Estimates from a network trained on simulations for materials that may not exist (not first-principles results).

With ML-r²SCAN, we obtain for the (10-12) surface plane of Mg9P2V4 (P-3c1, No. 165) a work function of 3.55 eV.
Calculations on bilayer IrSe2 with ML-r2SCAN+rVV10 (remark: this method failed a lab check) yield a reversible work of separation per unit interface area of 0.612 J m⁻².
Calculations on Na2Ca5Si4S8 (P-3m1, No. 164) (at 300 K) with ML-r2SCAN+rVV10 yield a lattice contribution to thermal conductivity in the isotopically pure limit of 4.8 W/(m·K).
Calculations on cubic Ba3SnO(111) covered by cubic Cu3TaS4(100) with ML-r2SCAN+rVV10 (remark: this method failed a lab check) yield a work of separation (WoS) of 1.43 J m⁻².